ZrNp2SnPb2O13 [C2/m] was studied in ML-HSE, where its predicted bandgap energy equals 2.54 eV.
Within ML-HSE, KIn2WCl8 [C2/m] is found to have a predicted bandgap energy of 0.58 eV.
Within ML-HSE, Li2C6H4O8S2·4H2O [P-1] is found to have a predicted bandgap energy of 3.92 eV.
Sc6TaNbO14 [P63/mmc] was studied in ML-HSE, where its predicted bandgap energy equals 4.18 eV.
Tl2FeF4 [P-3] was studied in ML-HSE, where its predicted bandgap energy equals 2.58 eV.
Within ML-evGW0, Tl2SiTe4 [Pnma] is found to have a predicted bandgap energy of 1.29 eV.
Cs3Sb4OCl6F7 [P1] was studied in ML-HSE, where its predicted bandgap energy equals 4.69 eV.
Within ML-HSE, CsIrS2Se6 [Imm2] is found to have a predicted bandgap energy of 1.95 eV.
Within ML-DD-r²SCANH with spin-orbit coupling, GdTiOF5 [I4mm] is found to have a predicted bandgap energy of 8.61 eV.
Within ML-HSE, CsMgZnCl5 [C2/c] is found to have a predicted bandgap energy of 5.94 eV.
Within ML-HSE, C17H14Cu2I2NP [P-1] is found to have a predicted bandgap energy of 2.96 eV.
Within ML-HSE, MgZn2Cr5S10 [I-4m2] is found to have a predicted bandgap energy of 1.78 eV.